Output of a DFT surrogate for possibly hypothetical materials

When trigonal Ba<sub>3</sub>Ga<sub>3</sub>Ge<sub>2</sub>TaO<sub>14</sub> (P321, No. 150) is calculated with ML-DFT (r2SCAN), the valence-band hole effective mass within the ab plane is 12.0 m_0.
We ran ML-DFT (r2SCAN) on BaHg4Te5 (I-4) and found that its valence-band hole effective mass within the ab plane is 0.69 m_0.
We ran ML-r2SCAN+rVV10 on tetragonal MnCdSe<sub>2</sub> (I-42d, No. 122) and found that its valence-band hole effective mass within the ab plane is 1.37 m_0.
We ran ML-r2SCAN+U on BiNi2InO6 (R3) and found that its valence-band hole effective mass within the ab plane is 5.9 m_0.
When trigonal Zn<sub>4</sub>CaO<sub>5</sub> (P3m1, No. 156) is calculated with ML-DFT (r2SCAN), the valence-band hole effective mass within the ab plane is 1.85 m_0.
We ran ML-r2SCAN+rVV10 on hexagonal Cs<sub>3</sub>Sb (P6<sub>3</sub>/mmc, No. 194) and found that its valence-band hole effective mass within the ab plane is 2.07 m_0.
We ran ML-DFT (r2SCAN) on tetragonal MoAc<sub>2</sub>O<sub>6</sub> (I4<sub>1</sub>/acd, No. 142) and found that its valence-band hole effective mass within the ab plane is 2.20 m_0.
We ran ML-r2SCAN+rVV10 on rhombohedral C<sub>6</sub>H<sub>14</sub>Cl<sub>6</sub>N<sub>2</sub>Ni (R-3m, No. 166) and found that its valence-band hole effective mass within the ab plane is 6.3 m_0.
When rhombohedral BiAlMnF<sub>8</sub> (R-3, No. 148) is calculated with ML-DFT (r2SCAN), the valence-band hole effective mass within the ab plane is 14.0 m_0.
When trigonal FrSc<sub>3</sub>Se<sub>2</sub>O<sub>6</sub>F<sub>6</sub> (P-3m1, No. 164) is calculated with ML-DFT (r2SCAN), the valence-band hole effective mass within the ab plane is 5.3 m_0.
When tetragonal NaCaSeH (P4/nmm, No. 129) is calculated with ML-DFT (r2SCAN), the valence-band hole effective mass within the ab plane is 1.23 m_0.
We ran ML-r2SCAN+U on MnSnCl4 (I41md) and found that its valence-band hole effective mass within the ab plane is 1.67 m_0.
When NH₄NaMoS₄ (I4̄) is calculated with ML-r2SCAN+rVV10, the valence-band hole effective mass within the ab plane is 3.8 m_0.
When rhombohedral CdTl<sub>3</sub>K<sub>3</sub>Cl<sub>8</sub> (R-3m, No. 166) is calculated with ML-r2SCAN+rVV10, the valence-band hole effective mass within the ab plane is 2.53 m_0.
When Sr3WO6 (R-3c) is calculated with ML-DFT (r2SCAN), the valence-band hole effective mass within the ab plane is 5.5 m_0.
We ran ML-DFT (r2SCAN) on CsRuO₄ (R3̄m) and found that its valence-band hole effective mass within the ab plane is 18.5 m_0.